Machine-learning estimates, not calculations

| Compound | Functional | Remark | Result |
|---|---|---|---|
| NiGe(011) (MnP structure)–Al(001) interface | ML-predicted r2SCAN+rVV10 | this method has passed no lab check, and failed one on pairs that react | separation work 2.04 J/m2 |
| tetragonal Ni₃P(110)/rhombohedral La₂GeI₂(0001) | ML-predicted r2SCAN+rVV10 | this method failed a lab check: work of separation | ideal work of separation (W_sep) 0.39 J/m2 |
| NiGe(111) (MnP structure)–Ga(010) interface | ML-predicted r2SCAN+rVV10 | this method has passed no lab check, and failed one on pairs that react | separation work 1.91 J/m2 |
| Fm-3m CoSi2(110) on Cmmm Ta5B6(010) | ML-predicted r2SCAN+rVV10 | - | ideal work of separation (W_sep) 4.59 J/m2 |
| fcc Cu(100)/trigonal CdAs₂O₆(101̄2) | ML-predicted r2SCAN+rVV10 | this method failed a lab check: work of separation | ideal work of separation (W_sep) 1.48 J/m2 |
| GeO₂(101) (rutile structure)–CuAu(101) interface | ML-predicted r2SCAN+rVV10 | this method failed a lab check: a work of adhesion's change between two substrates | separation work 1.04 J/m2 |
| hexagonal La(0001)/cubic MgSe₂(100) | ML-predicted r2SCAN+rVV10 | this method failed a lab check: work of separation | ideal work of separation (W_sep) 3.64 J/m2 |
| hexagonal BaAg₅(112̄1)/orthorhombic Pb₃O₄(100) | ML-predicted r2SCAN+rVV10 | this method failed a lab check: work of separation | ideal work of separation (W_sep) 1.22 J/m2 |
| orthorhombic PbO(100)/rhombohedral NaBiO₃(0001) | ML-predicted r2SCAN+rVV10 | - | ideal work of separation (W_sep) 0.4 J/m2 |
| F-43m ScNiSb(110) on R-3m B6P(10-11) | ML-predicted r2SCAN+rVV10 | - | ideal work of separation (W_sep) 2.73 J/m2 |
| Pm-3n Nb3Sn(100) on Fm-3m BaSe(100) | ML-predicted r2SCAN+rVV10 | this method failed a lab check: work of separation | ideal work of separation (W_sep) 1.02 J/m2 |
| bct In(110)/tetragonal AgTaF₆(001) | ML-predicted r2SCAN+rVV10 | this method failed a lab check: work of separation | ideal work of separation (W_sep) 0.75 J/m2 |
| cubic GeTe(110)/orthorhombic LaScO₃(100) | ML-predicted r2SCAN+rVV10 | - | ideal work of separation (W_sep) 0.96 J/m2 |
| cubic TaC(100)/rhombohedral B₆As(101̄1) | ML-predicted r2SCAN+rVV10 | this method failed a lab check: work of separation | ideal work of separation (W_sep) 1.58 J/m2 |
| FeB-type TiB(101)/orthorhombic Cu₂GeTe₃(101) | ML-predicted r2SCAN+rVV10 | - | ideal work of separation (W_sep) 3.14 J/m2 |
| hexagonal NbN(101̄1)/α-W(100) | ML-predicted r2SCAN+rVV10 | - | ideal work of separation (W_sep) 4.27 J/m2 |
| LiNbO₃(112̄0) (lithium niobate structure)–Ag(111) interface | ML-predicted r2SCAN+rVV10 | this method failed a lab check: a work of adhesion's change between two substrates | separation work 0.61 J/m2 |
| trigonal SnSe₂(0001)/rhombohedral B(101̄1) | ML-predicted r2SCAN+rVV10 | - | ideal work of separation (W_sep) 1.81 J/m2 |
| cubic Laves phase YNi₂(100)/orthorhombic NiGe(001) | ML-predicted r2SCAN+rVV10 | - | ideal work of separation (W_sep) 3.19 J/m2 |
| orthorhombic YSi(111)/trigonal SrMg₂Sb₂(101̄1) | ML-predicted r2SCAN+rVV10 | this method failed a lab check: work of separation | ideal work of separation (W_sep) 0.97 J/m2 |
| cubic TiW(110) [bcc (110)]/cubic CdTe(100) | ML-predicted r2SCAN+rVV10 | this method failed a lab check: work of separation | ideal work of separation (W_sep) 1.91 J/m2 |
| Pd(111) on SnO2(101) (rutile structure) | ML-predicted r2SCAN+rVV10 | this method failed a lab check: a work of adhesion's change between two substrates | separation work 1.75 J/m2 |
| Pb-terminated PbTiO₃(100) (tetragonal perovskite structure)–W(110) interface | ML-predicted r2SCAN+rVV10 | this method failed a lab check: a work of adhesion's change between two substrates | separation work 1.29 J/m2 |
| Y₂SiO₅(1̄11) (X2 oxyorthosilicate structure)–Ag(111) interface | ML-predicted r2SCAN+rVV10 | this method failed a lab check: a work of adhesion's change between two substrates | separation work 0.8 J/m2 |